Machine-learning estimates, not calculations

SiC, Mn_int with charge 0, 3C / ML-r2SCAN / hopping barrier for long-range diffusion: 2.42 eV